the triclinic K4NaLiP18(10-1) surface (P1) was studied in ML-r2SCAN+rVV10, where its predicted electronic band gap of the surface equals 2.03 eV. rhombohedral Y2Se2S (R-3m) was studied in ML-r2SCAN+rVV10, where its F_vib(100 K) equals 24.1 meV per atom. Within ML-r2SCAN+rVV10 and r2SCAN, orthorhombic Li2Sb8S7O6 (Fmmm) is found to have a hole Fröhlich parameter αh of 2.12. tetragonal FeBi2O4 (I4_1/amd) was studied in ML-r2SCAN+U and HSE06, where its birefringence δ equals 0.075. The point defect Zr_La in monoclinic LaBi3Te6 (P2_1/m) (in the growth limit that most favours this defect) was studied in ML-r2SCAN+rVV10 with HSE06 band edges (remark: further charges may be stable), where its formation energy at the VBM for charge state 0 equals 1.30 eV. Within ML-DFT-r2SCAN, tetragonal Mg6GeSb (P4/nmm) is found to have a worst-axis ρ0λ of 19.7 ×10⁻¹⁶ Ω m². monoclinic YZn2SbO6 (P2_1/c) (300 K) was studied in ML-DFT-r2SCAN, where its lattice thermal conductivity (kL) equals 2.67 W/(m·K). cubic Cs2Sr2(HfO3)3 (I2_13) was studied in ML-DFT-HSE06, where its real part of the refractive index equals 1.88. hexagonal Ca5Au2Al3Sn (P-6m2) was studied in ML-DFT-r2SCAN, where its C_abs/V of a small sphere in water (700–1350 nm) equals 5.68 μm²/μm³. MgMn4O5 (P3m1) was studied in ML-DFT-r2SCAN, where its piezoelectric coefficient d33 maximized over crystal orientation equals 12.0 pC/N. Within ML-r2SCAN+rVV10, tetragonal GdErO2Cl2 (P4mm) is found to have an energy distance to the next-lowest conduction band with the same spin orientation of 0.02 eV. orthorhombic YRu2Co2B (Cmmm) was studied in ML-DFT-r2SCAN, where its net spin moment equals 0.009 μ_B/atom. Ga2SeS2 (I41md) (at 300 K) was studied in ML-DFT-r2SCAN, where its thermal-conductivity-weighted median phonon group velocity equals 2.07 km/s. monoclinic Pb3(GaO3)2 (C2/m) was studied in ML-r2SCAN+rVV10, where its cohesive energy with SOC equals 4.18 eV per atom. monoclinic ordered In2SeBr1.5Cl0.5O3 (C2) was studied in ML-r2SCAN+U, where its maximum phonon wavenumber equals 772 cm^-1. Within ML-DFT-r2SCAN, orthorhombic MoRhCu (Imm2) is found to have an ωp,min of 4.00 eV. F on O's site in CaAs2O6 (P-31m) was studied in ML-DFT-HSE06 (remark: further charges may be stable), where its donor ionization energy (+/0) equals 1.26 eV. trigonal LiZrSe2 (P-3m1) was studied in ML-r2SCAN+rVV10, where its Young modulus equals 97 GPa. Within ML-DFT-r2SCAN, Sr2Pt4Cr3In (P-4m2) is found to have an Im ε_inter at ħω = 2 eV of 15.9. Within ML-r2SCAN shifted to the HSE06 gap, orthorhombic BaCuPHO4 (Pna2_1) is found to have a V-number of 35.0. Within ML-DFT-r2SCAN, EuMgCdP2 (P-3m1) is found to have an elastic modulus c44 of 36.6 GPa. Within ML-DFT-r2SCAN, tetragonal Ca2Mg5Ga3N2 (I4/mmm) is found to have a Fermi velocity vF (rms) of 6.59 ×10⁵ m/s. monoclinic Y2PtSi2 (C2/m) was studied in ML-DFT-r2SCAN (remark: probably metallic, and in good metals electrons carry most of the heat), where its lower limit of lattice thermal conductivity equals 0.85 W/(m·K). triclinic Mg3Ge5O4(AsO3)4 (P1) was studied in ML-r2SCAN+U shifted to the HSE06 gap, where its n∞ equals 1.88.